Surrogate-model predictions

Within ML-r2SCAN+rVV10, Pm-3m TmTl(100) on Pm-3m ThRh3(110) is found to have a work of separation of 4.2 J/m².

Within ML-r2SCAN+rVV10, the YCu5(10-10) (P6/mmm)/NiGe(011) (Pnma) interface is found to have a work of separation of 2.65 J/m².

P21/c Ca3WO6(010) on I4mm BaSrTi2O6(100) [perovskite (110)] was studied in ML-r2SCAN+rVV10, where its work of separation equals 1.69 J/m².

the CoSi2(111) (Fm-3m)/Ba3SnO(111) (Pm-3m) interface was studied in ML-r2SCAN+rVV10, where its work of separation equals 2.09 J/m².

the LaPb3(110) (Pm-3m)/Ti2O(10-10) (P-3m1) interface was studied in ML-r2SCAN+rVV10, where its work of separation equals 2.92 J/m².

the YRh2(111) (Fd-3m)/Nb3B2(111) (P4/mbm) interface was studied in ML-r2SCAN+rVV10, where its work of separation equals 3.93 J/m².

P-3m1 SnS2(0001) on Cmcm BaPdS2(110) was studied in ML-r2SCAN+rVV10, where its work of separation equals 0.43 J/m².

Within ML-r2SCAN+rVV10, the VB(010) (Cmcm)/Ag3Sn(001) (Pmmn) interface is found to have a work of separation of 2.83 J/m².

Within ML-r2SCAN+rVV10, the LaOF(001) (P4/nmm)/Cu2HgSiTe4(001) (I-42m) interface is found to have a work of separation of 0.48 J/m².

Within ML-r2SCAN+rVV10, the BaS3(100) (P-421m)/InP(110) (F-43m) interface is found to have a work of separation of 0.64 J/m².

the Be(0001) (P63/mmc)/Ru5Si3(010) (Pbam) interface was studied in ML-r2SCAN+rVV10, where its work of separation equals 3.82 J/m².

Within ML-r2SCAN+rVV10, R-3m Bi3Se4(0001) on R3m Sb2TeSe2(0001) (remark: this method failed a lab check: work of separation) is found to have a work of separation of 0.3 J/m².

the ZnSnF6(01-12) (R-3)/YF3(010) (Pnma) interface was studied in ML-r2SCAN+rVV10, where its work of separation equals 0.59 J/m².

Within ML-r2SCAN+rVV10, Fddd TiGe2(111) on Pm-3m YPd3(100) is found to have a work of separation of 3.14 J/m².

the CaMg2As2(0001) (P-3m1)/RbLaS2(0001) (R-3m) interface was studied in ML-r2SCAN+rVV10, where its work of separation equals 0.28 J/m².

Within ML-r2SCAN+rVV10, Sn(100) on IrO2(100) (rutile structure) (remark: this method has passed no lab check, and failed one on pairs that react) is found to have a work of separation of 2.29 J/m².

Within ML-r2SCAN+rVV10, the SrSn(111) (Cmcm)/Au(111) (Fm-3m) interface is found to have a work of separation of 1.77 J/m².

Within ML-r2SCAN+rVV10, the MoP2(111) (Cmc21)/Mg2Ge(111) (Fm-3m) interface (remark: this method failed a lab check: work of separation) is found to have a work of separation of 1.29 J/m².

Within ML-r2SCAN+rVV10, Be(0001) on HfSiO4(100) (zircon structure) (remark: this method failed a lab check: a work of adhesion's change between two substrates) is found to have a work of separation of 0.73 J/m².

Pm-3m HfRu(100) on I4/mmm Ba2PbO4(001) was studied in ML-r2SCAN+rVV10 (remark: this method failed a lab check: work of separation), where its work of separation equals 3.31 J/m².

the Hf3Te2(001) (I4/mmm)/RuAs2(010) (Pnnm) interface was studied in ML-r2SCAN+rVV10 (remark: this method failed a lab check: work of separation), where its work of separation equals 0.41 J/m².

Within ML-r2SCAN+rVV10, Pnma Ni2Si(001) on Fm-3m Al(111) is found to have a work of separation of 3.29 J/m².

Within ML-r2SCAN+rVV10, P-6m2 WC(11-20) on Pnma Ni2Ge(100) is found to have a work of separation of 3.73 J/m².

Within ML-r2SCAN+rVV10, Pm-3m NdHg(111) on Cmcm ZrSi(010) is found to have a work of separation of 2.05 J/m².

Within ML-r2SCAN+rVV10, the Ba3MgNb2O9(01-11) (P-3m1)/AlGaAs2(001) (P-4m2) [zincblende (100)] interface is found to have a work of separation of 1.2 J/m².

Within ML-r2SCAN+rVV10, the HfMo2(100) (Fd-3m)/K(110) (Im-3m) interface is found to have a work of separation of 1.19 J/m².

Within ML-r2SCAN+rVV10, the NbTe4(110) (P4/mcc)/TiS3(10-1) (P21/m) interface (remark: this method failed a lab check: work of separation) is found to have a work of separation of 0.28 J/m².

the PdAs2(111) (Pa-3)/Ta3AlC2(0001) (P63/mmc) interface was studied in ML-r2SCAN+rVV10, where its work of separation equals 3.51 J/m².

Within ML-r2SCAN+rVV10, the Cu3Au(111) (Pm-3m)/BN(111)B (F-43m) interface (remark: this method failed a lab check: work of separation) is found to have a work of separation of 1.84 J/m².

the Pa(110) (I4/mmm)/CuScO2(11-20) (P63/mmc) interface was studied in ML-r2SCAN+rVV10 (remark: this method failed a lab check: work of separation), where its work of separation equals 2.91 J/m².

Within ML-r2SCAN+rVV10, Amm2 BaTiO3(010) on P-1 Ca2V2O7(001) is found to have a work of separation of 1.05 J/m².

Within ML-r2SCAN+rVV10, the SrMg2N2(0001) (P-3m1)/PbF2(111) (Fm-3m) interface is found to have a work of separation of 0.86 J/m².